{"formula": "LaAl0.25In0.75O3/SrZr0.75Hf0.25O3 on Ca0.5Pb0.5Zr0.5Sn0.5O3(001)", "xc": "an ML model of a dielectric-dependent hybrid + spin-orbit coupling", "remark": "this method failed a lab check", "Ev(first layer) - Ev(second layer) [eV]": 0.75}
{"formula": "SrTiₓGe₁₋ₓO₃ (x = 0.25)/CaSnₓGe₁₋ₓO₃ (x = 0.5) heterojunction, pseudomorphic on KTaO₃(001)", "xc": "an ML model of a dielectric-dependent hybrid + spin-orbit coupling", "remark": "this method failed a lab check", "Ev(first layer) - Ev(second layer) [eV]": 0.71}
{"formula": "PbTiO₃/NaNbO₃ heterojunction, pseudomorphic on LaScO₃(001)", "xc": "an ML model of a dielectric-dependent hybrid + spin-orbit coupling", "remark": "this method failed a lab check", "Ev(first layer) - Ev(second layer) [eV]": 0.87}
{"formula": "BaSnO₃/AgNbO₃ heterojunction, pseudomorphic on Ca₀.₅Pb₀.₅Sn₀.₅Ti₀.₅O₃(001)", "xc": "an ML model of a dielectric-dependent hybrid + spin-orbit coupling", "remark": "this method failed a lab check", "Ev(first layer) - Ev(second layer) [eV]": -1.41}
{"formula": "β-Al₀.₇₅In₀.₅Ga₀.₇₅O₃/β-(AlₓGa₁₋ₓ)₂O₃ (x = 0.375) heterojunction, pseudomorphic on β-AlIn₀.₅Ga₀.₅O₃(010)", "xc": "an ML model of a dielectric-dependent hybrid + spin-orbit coupling", "remark": "this method failed a lab check", "Ev(first layer) - Ev(second layer) [eV]": -0.02}
{"formula": "SrGeO3/NaSbO3 on SrTiO3(001)", "xc": "an ML model of a dielectric-dependent hybrid + spin-orbit coupling", "remark": "this method failed a lab check", "Ev(first layer) - Ev(second layer) [eV]": 0.94}
{"formula": "PbSn0.25Ti0.75O3/BiAl0.5Y0.5O3 interface, strained to KNbO3 (001)", "xc": "an ML model of a dielectric-dependent hybrid + spin-orbit coupling", "remark": "this method failed a lab check", "Ev(first layer) - Ev(second layer) [eV]": 0.31}
{"formula": "β-(AlₓGa₁₋ₓ)₂O₃ (x = 0.375)/β-(AlₓGa₁₋ₓ)₂O₃ (x = 0.75) heterojunction, pseudomorphic on β-AlIn₀.₅Ga₀.₅O₃(010)", "xc": "an ML model of a dielectric-dependent hybrid + spin-orbit coupling", "remark": "this method failed a lab check", "Ev(first layer) - Ev(second layer) [eV]": 0.18}
{"formula": "SrₓCa₁₋ₓSnO₃ (x = 0.5)/SrSnO₃ heterojunction, pseudomorphic on SrSnO₃(001)", "xc": "an ML model of a dielectric-dependent hybrid + spin-orbit coupling", "remark": "this method failed a lab check", "Ev(first layer) - Ev(second layer) [eV]": -0.02}
{"formula": "β-Ga₂O₃/β-Al₁.₂₅In₀.₅Ga₀.₂₅O₃ heterojunction, pseudomorphic on β-Al₀.₇₅In₀.₂₅GaO₃(010)", "xc": "an ML model of a dielectric-dependent hybrid + spin-orbit coupling", "remark": "this method failed a lab check", "Ev(first layer) - Ev(second layer) [eV]": 0.14}
{"formula": "CaSnO₃/SrSnO₃ heterojunction, pseudomorphic on PbHfO₃(001)", "xc": "an ML model of a dielectric-dependent hybrid + spin-orbit coupling", "remark": "this method failed a lab check", "Ev(first layer) - Ev(second layer) [eV]": -0.02}
{"formula": "SrₓPb₁₋ₓZrO₃ (x = 0.5)/BiGaₓLu₁₋ₓO₃ (x = 0.5) heterojunction, pseudomorphic on Ba₀.₅Pb₀.₅Sn₀.₅Ti₀.₅O₃(001)", "xc": "an ML model of a dielectric-dependent hybrid + spin-orbit coupling", "remark": "this method failed a lab check", "Ev(first layer) - Ev(second layer) [eV]": 0.11}
{"formula": "β-Al₀.₅In₀.₂₅Ga₁.₂₅O₃/β-Al₁.₅In₀.₂₅Ga₀.₂₅O₃ heterojunction, pseudomorphic on β-Al₀.₅In₀.₅GaO₃(001)", "xc": "an ML model of a dielectric-dependent hybrid + spin-orbit coupling", "remark": "this method failed a lab check", "Ev(first layer) - Ev(second layer) [eV]": 0.38}
{"formula": "β-Al0.25In0.25Ga1.5O3/β-AlIn0.25Ga0.75O3 on β-Ga2O3(−201)", "xc": "an ML model of a dielectric-dependent hybrid + spin-orbit coupling", "remark": "this method failed a lab check", "Ev(first layer) - Ev(second layer) [eV]": 0.18}
{"formula": "Ba₀.₅Ca₀.₅Zr₀.₅Hf₀.₅O₃/YLuO₃ heterojunction, pseudomorphic on BaZr₀.₅Sn₀.₅O₃(001)", "xc": "an ML model of a dielectric-dependent hybrid + spin-orbit coupling", "remark": "this method failed a lab check", "Ev(first layer) - Ev(second layer) [eV]": -0.84}
{"formula": "BaₓCa₁₋ₓHfO₃ (x = 0.5)/YₓBi₁₋ₓScO₃ (x = 0.5) heterojunction, pseudomorphic on PbSnO₃(001)", "xc": "an ML model of a dielectric-dependent hybrid + spin-orbit coupling", "remark": "this method failed a lab check", "Ev(first layer) - Ev(second layer) [eV]": -1.38}
{"formula": "PbHfO₃/BaₓPb₁₋ₓSnO₃ (x = 0.5) heterojunction, pseudomorphic on KNbO₃(001)", "xc": "an ML model of a dielectric-dependent hybrid + spin-orbit coupling", "remark": "this method failed a lab check", "Ev(first layer) - Ev(second layer) [eV]": 0.68}
{"formula": "β-Al1.25In0.25Ga0.5O3/β-Al1.5In0.5O3 on β-Al0.5Ga1.5O3(010)", "xc": "an ML model of a dielectric-dependent hybrid + spin-orbit coupling", "remark": "this method failed a lab check", "Ev(first layer) - Ev(second layer) [eV]": 0.09}
{"formula": "β-AlGaO₃/β-(AlₓGa₁₋ₓ)₂O₃ (x = 0.375) heterojunction, pseudomorphic on β-Al₀.₅Ga₁.₅O₃(001)", "xc": "an ML model of a dielectric-dependent hybrid + spin-orbit coupling", "remark": "this method failed a lab check", "Ev(first layer) - Ev(second layer) [eV]": -0.05}
{"formula": "SrHfO₃/AgTaO₃ heterojunction, pseudomorphic on K₀.₅Na₀.₅Nb₀.₅Sb₀.₅O₃(001)", "xc": "an ML model of a dielectric-dependent hybrid + spin-orbit coupling", "remark": "this method failed a lab check", "Ev(first layer) - Ev(second layer) [eV]": -0.92}
{"formula": "LaAlₓGa₁₋ₓO₃ (x = 0.5)/SrZrO₃ heterojunction, pseudomorphic on Ba₀.₅Sr₀.₅ZrO₃(001)", "xc": "an ML model of a dielectric-dependent hybrid + spin-orbit coupling", "remark": "this method failed a lab check", "Ev(first layer) - Ev(second layer) [eV]": 0.64}
{"formula": "β-(InₓGa₁₋ₓ)₂O₃ (x = 0.125)/β-Al₁.₂₅In₀.₂₅Ga₀.₅O₃ heterojunction, pseudomorphic on β-Al₀.₇₅Ga₁.₂₅O₃(010)", "xc": "an ML model of a dielectric-dependent hybrid + spin-orbit coupling", "remark": "this method failed a lab check", "Ev(first layer) - Ev(second layer) [eV]": 0.13}
{"formula": "β-Al₀.₂₅In₀.₂₅Ga₁.₅O₃/β-Al₁.₂₅In₀.₅Ga₀.₂₅O₃ heterojunction, pseudomorphic on β-Al₀.₅Ga₁.₅O₃(010)", "xc": "an ML model of a dielectric-dependent hybrid + spin-orbit coupling", "remark": "this method failed a lab check", "Ev(first layer) - Ev(second layer) [eV]": 0.15}
{"formula": "β-Al₀.₂₅In₀.₂₅Ga₁.₅O₃/β-(AlₓGa₁₋ₓ)₂O₃ (x = 0.75) heterojunction, pseudomorphic on β-Ga₂O₃(010)", "xc": "an ML model of a dielectric-dependent hybrid + spin-orbit coupling", "remark": "this method failed a lab check", "Ev(first layer) - Ev(second layer) [eV]": 0.14}
{"formula": "β-(AlₓIn₁₋ₓ)₂O₃ (x = 0.75)/β-Al₀.₂₅In₀.₂₅Ga₁.₅O₃ heterojunction, pseudomorphic on β-Ga₂O₃(010)", "xc": "an ML model of a dielectric-dependent hybrid + spin-orbit coupling", "remark": "this method failed a lab check", "Ev(first layer) - Ev(second layer) [eV]": -0.25}
{"formula": "β-(AlₓGa₁₋ₓ)₂O₃ (x = 0.625)/β-Ga₂O₃ heterojunction, pseudomorphic on β-Al₀.₇₅Ga₁.₂₅O₃(2̄01)", "xc": "an ML model of a dielectric-dependent hybrid + spin-orbit coupling", "remark": "this method failed a lab check", "Ev(first layer) - Ev(second layer) [eV]": -0.31}
{"formula": "SrₓCa₁₋ₓHfO₃ (x = 0.5)/BaₓSr₁₋ₓZrO₃ (x = 0.5) heterojunction, pseudomorphic on KNbO₃(001)", "xc": "an ML model of a dielectric-dependent hybrid + spin-orbit coupling", "remark": "this method failed a lab check", "Ev(first layer) - Ev(second layer) [eV]": -0.04}
{"formula": "SrSnₓGe₁₋ₓO₃ (x = 0.75)/PbZrO₃ heterojunction, pseudomorphic on KTaO₃(001)", "xc": "an ML model of a dielectric-dependent hybrid + spin-orbit coupling", "remark": "this method failed a lab check", "Ev(first layer) - Ev(second layer) [eV]": -1.29}
{"formula": "K0.5Na0.5TaO3/BiGaO3 on AgNbO3(001)", "xc": "an ML model of a dielectric-dependent hybrid + spin-orbit coupling", "remark": "this method failed a lab check", "Ev(first layer) - Ev(second layer) [eV]": -1.07}
{"formula": "β-Al0.5In0.25Ga1.25O3/β-Al1.25In0.5Ga0.25O3 on β-Al0.5Ga1.5O3(010)", "xc": "an ML model of a dielectric-dependent hybrid + spin-orbit coupling", "remark": "this method failed a lab check", "Ev(first layer) - Ev(second layer) [eV]": 0.24}
{"formula": "β-AlGaO₃/β-(ScₓY₁₋ₓ)₂O₃ (x = 0.125) heterojunction, pseudomorphic on β-Ga₂O₃(2̄01)", "xc": "an ML model of a dielectric-dependent hybrid + spin-orbit coupling", "remark": "this method failed a lab check", "Ev(first layer) - Ev(second layer) [eV]": -0.26}
{"formula": "β-Ga₂O₃/β-AlGaO₃ heterojunction, pseudomorphic on β-Al₀.₂₅In₀.₂₅Ga₁.₅O₃(2̄01)", "xc": "an ML model of a dielectric-dependent hybrid + spin-orbit coupling", "remark": "this method failed a lab check", "Ev(first layer) - Ev(second layer) [eV]": 0.16}